# Estimates from a network trained on simulations for known or invented materials

When ZnMoO4 (P21/c) is calculated with ML-r²SCAN, the integrated intensity of the strongest infrared absorption band is 959 km/mol. We ran ML-r²SCAN on MgSbPO6 (P-31c) and found that its integrated intensity of the strongest infrared absorption band is 2845 km/mol. We ran ML-r²SCAN on SrPtF6 (R-3) and found that its integrated intensity of the strongest infrared absorption band is 845 km/mol. We ran ML-r²SCAN on MgHfAs2 (I-42d) and found that its integrated intensity of the strongest infrared absorption band is 583 km/mol. We ran ML-r²SCAN on ScCu3Se3 (R-3) and found that its integrated intensity of the strongest infrared absorption band is 834 km/mol. We ran ML-r²SCAN on Ba2NbN3 (Cmce) and found that its integrated intensity of the strongest infrared absorption band is 1978 km/mol. When Cu2ZnO4 (I41/amd) is calculated with ML-r²SCAN, the integrated intensity of the strongest infrared absorption band is 2212 km/mol. When Ni3S4O10Cl2 (C2/m) is calculated with ML-r2SCAN+U and HSE06, the integrated intensity of the strongest infrared absorption band is 2537 km/mol. We ran ML-r²SCAN on CsNb4TlAg2O12 (P2/m) and found that its integrated intensity of the strongest infrared absorption band is 5529 km/mol. When Mg3Cu3(PO4)4 (P21/c) is calculated with ML-r2SCAN and HSE06, the integrated intensity of the strongest infrared absorption band is 2648 km/mol. When Cd16Te8Se5S3 (Cmcm) is calculated with ML-r2SCAN+rVV10 and r2SCAN, the integrated intensity of the strongest infrared absorption band is 738 km/mol. When Gd11Al20SbO48 (F222) is calculated with ML-r²SCAN, the integrated intensity of the strongest infrared absorption band is 3947 km/mol.